Properties predicted by machine learning (not simulated directly)

Task: estimate the ML-r2SCAN+U result for Li5Mn5CrO14 (space group Pm, monoclinic).
Answer: modulus of rigidity 66 GPa

Task: estimate the ML-r2SCAN+rVV10 with HSE06 band edges result for monolayer ZrNCl on TiC(100) (remark: this method failed a lab check).
Answer: Schottky barrier to the conduction band 0.2 eV

Q: What does ML-r2SCAN give for Y4TiPd3PtAu3 (space group Pm, monoclinic)?
A: The ΔE_f is -0.9 eV per atom.

Task: estimate the ML-r2SCAN result for the (213) surface of Pt2W3 (space group Amm2).
Answer: WF 4.8 eV

Task: estimate the ML-r2SCAN with hybrid band edges result for amorphous N0.9Ta0.1O1.6 in contact with 4H-SiC (remark: a learned potential made the glass; this method failed a lab check).
Answer: conduction-band offset (N0.9Ta0.1O1.6 minus 4H-SiC) 1.6 eV

Task: estimate the ML-r2SCAN+rVV10 result for amorphous As9Se49Te42 (remark: a learned potential made the glass).
Answer: elastic modulus (E) 16 GPa

Q: What does ML-r2SCAN give for the (100) facet of Mg16CuNiO19 (space group Pnma, orthorhombic) (from the bulk band edges)?
A: The ionization potential is 5.1 eV.

Q: What does ML-r2SCAN+rVV10 give for amorphous Si19Ge30S36Sc15 (remark: a learned potential made the glass)?
A: The gravimetric density is 3.3 g/cc.

Q: What does ML-r2SCAN+rVV10 with HSE06 band edges give for Cmce LaOS(110) on 4H SiC(10-10), fit 2?
A: The valence-band offset (LaOS minus SiC) is 1.1 eV.

Task: estimate the ML-r2SCAN result for Ga2AsP (001) contacted by TaSi2.
Answer: interfacial energy per unit area (γ_int) 1.6 J/m²

Q: What does ML-PBE0 give for nitrogen-site tellurium in aluminium nitride (AlN) (space group P63mc, hexagonal) (remark: further charges may be stable)?
A: The (1+/0) thermodynamic transition level above the valence band edge is 5.2 eV.

Task: estimate the ML-r2SCAN result for WRu5Si4 (space group P4/mmm, tetragonal).
Answer: plasma energy ħω_p 5.5 eV

Q: What does ML-r2SCAN+rVV10 give for Zn2WS5 (space group I4mm, tetragonal) (absolute temperature 300 K)?
A: The κ_L (isotopically pure) is 3 W/m·K.

Task: estimate the ML-r2SCAN+rVV10 with HSE06 band edges result for R-3m Ca2PI(10-14) on P-4m2 CdZnTe2(100) [zincblende (110)].
Answer: valence-band offset (Ca2PI minus CdZnTe2) -0.3 eV

Task: estimate the ML-r2SCAN result for non-crystalline LaZrBON (24.4 at.% La, 9.8 at.% Zr, 8.5 at.% B, 33.8 at.% O and 23.5 at.% N) (remark: a learned potential made the glass).
Answer: static relative permittivity ε_r 25

Q: What does ML-HSEsol give for BaCa2O3 (space group C2/m, monoclinic)?
A: The predicted band gap is 4.1 eV.

Q: What does ML-r2SCAN give for Y5Sc10Sb4P2 (space group C2/m, monoclinic)?
A: The modulus of rigidity is 45 GPa.

Q: What does ML-r2SCAN+rVV10 give for CdH2SBr2 (space group Cmc21, orthorhombic)?
A: The predicted band gap is 3.4 eV.

Task: estimate the ML-r2SCAN result for a neutral tin vacancy in Co21Sn2B6 (space group Fm-3m, cubic) (tin-rich environment).
Answer: ΔE_f 1.5 eV

Q: What does ML-r2SCAN give for Ga7Sn8WF40 (space group P-1, triclinic) (remark: without LO-TO splitting)?
A: The highest-frequency Γ mode without LO–TO splitting is 611 1/cm.

Task: estimate the ML model of a dielectric-dependent hybrid+SOC result for β-In0.75Ga1.25O3/β-Ga2O3 on β-Ga2O3(001) (remark: this method failed a lab check).
Answer: conduction-band offset (β-Ga2O3 minus β-In0.75Ga1.25O3) 0.5 eV

Q: What does ML-r2SCAN give for the (201) facet of Sc2SbS5 (space group C2, monoclinic)?
A: The surface energy γ is 0.3 J/m².

Q: What does ML-HSE06 give for La4Nb8VO27 (space group I-4m2, tetragonal)?
A: The predicted band gap is 1.3 eV.

Task: estimate the ML-r2SCAN+rVV10 with HSE06 band edges result for the single-layer Bi2Se3/Fe (110) interface (remark: this method failed a lab check).
Answer: Schottky barrier to the conduction band -0.6 eV

Q: What does ML-r2SCAN+rVV10 with HSE06 band edges give for a fcc Pt (100) contact on cubic SrTe (100) (remark: this method failed a lab check)?
A: The Schottky barrier to the conduction band is 0.8 eV.

Q: What does ML-r2SCAN with hybrid band edges give for amorphous TaTbO4 on monolayer MoS2 (remark: a learned potential made the glass; this method failed a lab check; 4f levels left out)?
A: The conduction-band offset (TaTbO4 minus MoS2) is 2.3 eV.

Q: What does ML-r2SCAN give for non-crystalline lithium zinc oxide (Li0.55Zn0.45O0.725) (remark: a learned potential made the glass)?
A: The static relative permittivity ε_r is 10.

Task: estimate the ML-RPBE result for the (110) facet of FeIn4Al (space group I4/mcm, tetragonal).
Answer: ΔE_H (RPBE) -0.1 eV

Task: estimate the ML-r2SCAN result for BaScPtSn2 (space group I4mm, tetragonal).
Answer: plasma energy ħω_p 3.3 eV

Q: What does ML-r2SCAN and r2SCAN+rVV10 give for Li2HoYTe4 (space group P21/c)?
A: The static relative permittivity is 17.

Task: estimate the ML-r2SCAN+rVV10 with HSE06 band edges result for the single-layer PtS2/Al (100) interface (remark: this method failed a lab check).
Answer: Schottky barrier to the conduction band 1.1 eV

Q: What does ML-r2SCAN give for Nb8Cr32Sn7Ge (space group P31m, trigonal)?
A: The bulk modulus is 136 GPa.